# Learned estimates of DFT results for possibly hypothetical materials

At the ML-r²SCAN level, ordered Ba0.5Ca0.5ZrO3 (No. 121) shows a ΔE_f of -3.53 eV per atom.
At the ML-PBEsol level, VLi6O5Cl (No. 216) shows a ΔE_f of -2.21 eV per atom.
According to ML-rev-vdW-DF2, Zr10In12B3Sb6Pd20 (P-31m) has a ΔE_f of -0.62 eV per atom.
According to ML-r²SCAN, Pt2AgZn (R-3m) has a ΔE_f of -0.31 eV per atom.
At the ML-r2SCANh level, Be11CoC24 (C2/m) shows a ΔE_f of 0.13 eV per atom.
At the ML-r²SCAN level, TiTlLi3S4 (No. 215) shows a ΔE_f of -1.33 eV per atom.
According to ML-r2SCAN+rVV10, Li2Hf9Sc6Ga3 (P4/nmm) has a ΔE_f of -0.18 eV per atom.
At the ML-r²SCAN level, Mo3Ag4Ga3Zr2Mg3 (No. 63) shows a ΔE_f of -0.18 eV per atom.
At the ML-r²SCAN level, Mg5VRh6 (Cmmm) shows a ΔE_f of -0.52 eV per atom.
According to ML-r2SCAN+U+rVV10, NiFeTlCO5 (No. 2) has a ΔE_f of -1.37 eV per atom.
According to ML-r²SCAN, KSbSeS (No. 1) has a ΔE_f of -0.81 eV per atom.
According to ML-r2SCAN+U, YZn2FeTi2(PO4)6 (R3) has a ΔE_f of -2.67 eV per atom.